Estimates, from a fitted model

# ML-estimated thermal conductivity λ [W/(m K)]
Hf3As4, 3.79
LiGaOS (#9), 7.6
KCaBi, 1.77
SrTb2Te4 (Pnma), 1.09
LuInO3, 11.8
Cu3NbS2.9Se1.1, 2.95
NbMoPd0.1Ni5.9, 27.3
Al2Cu3Ge3O12, 4.99
Mn2GeO5 (#58), 3.91
V2PdSe6, 4.67
NaGaS2, 3.50
Mg4Te3W3S7, 2.26
LaSeS, 1.44
RhBr3 (rhodium tribromide), 1.96
Cu0.623Ag0.267Ge2.6P2.5, 2.76
Zn0.48Be0.52S, 12.7
Ba0.96Ni0.04CO3 (#167), 2.25
Al4Sn3O12 (#220), 6.1
NiAsPd, 11.0
Ga6SnTe5, 1.73
CeCo4P12, 13.2
SrZr(NO4)2, 1.95
Ag3Ge5As6, 1.56
Rb2Se4Mo, 0.90